Surrogate-model predictions

Crystal	Symmetry	Case	Method	Remark	Result
α-Al2O3	-	Fe substituting for Al beside C substituting for Al	ML-predicted HSE06	shallow levels aren't counted	transition level for +2/+1 relative to the VBM 1.15 eV
wurtzite GaN	-	first-neighbour pair formed by the Sr_Ga substitutional defect and the C-on-N substitution	ML-predicted HSE06	-	complex binding energy, C_N(0) + Sr_Ga(-1) → C_N–Sr_Ga(-1) 0.46 eV
monoclinic HfO2	P21/c	V_O-Cr_i pair	estimated HSE06	-	defect-pair binding energy for v_O(+2) + Cr_i(+4) → v_O–Cr_i(+6) -1.37 eV
quartz-type GeO2	-	nearest-neighbor pair of a W_Ge substitution and sulfur in place of one oxygen atom	ML-predicted HSE06	shallow levels aren't counted	E(+1/0) − E_VBM 3.4 eV
wurtzite ZnO	P63mc	P on Zn's site next to interstitial Zn	estimated HSE06	-	binding energy evaluated at the valence band's top -2.3 eV
β-Ga2O3	-	Ta_Ga-N_i complex	estimated HSE06	-	binding energy (positive if they attract) (Ta_Ga(0) + N_i(-1) → Ta_Ga–N_i(-1)) 0.84 eV
c-Si	-	complex of Cu at an interstitial site and one Cl atom in an interstitial position at nearest-neighbour separation	ML-HSE06	shallow levels aren't counted	+2/+1 thermodynamic level (from VBM) 0.47 eV
HfZrO4	Pc	Ag at a site normally held by Hf paired with Mg occupying one Hf site at nearest-neighbour distance, an ordered alloy	ML-predicted HSE06	shallow levels aren't counted	transition level above valence band (+1/0) 0.58 eV
B1 MgO	-	extra, interstitial N atom beside Re at a Mg site	ML-predicted HSE06	-	binding energy evaluated at the valence band's top -2.68 eV
baddeleyite (ZrO2)	-	interstitial Fe atom with interstitial Zr as its nearest neighbour	surrogate HSE06	-	binding energy (positive if they attract) (between neutral defects) 0.78 eV
zinc-blende GaAs	F-43m	F_As-Cu_i complex	estimated HSE06	-	charge-conserving binding energy for F_As(+2) + Cu_i(+1) → F_As–Cu_i(+3) -0.25 eV
4H-SiC	-	Ba on Si's site next to C on Si's site	estimated HSE06	shallow levels aren't counted	energy of the -1/-2 transition above the valence band top 2.21 eV
tetragonal SnO	-	interstitial Co next to interstitial O	estimated HSE06	-	binding energy (positive if they attract) (Fermi level at mid-gap) 0.74 eV
zinc-blende GaP	F-43m	Br replacing a P atom paired with Mg at a Ga site	surrogate HSE06	shallow levels aren't counted	thermodynamic +1/0 level above the valence band 1.88 eV
diamond-cubic Ge	Fd-3m	Ga-on-Ge substitution and a single Zn atom replacing Ge on neighbouring sites	ML-HSE06	-	neutral-state association energy -0.11 eV
ZnTe	F-43m	Cl_Te-Re_Zn complex	ML-estimated HSE06	-	binding energy in the neutral charge state 1.4 eV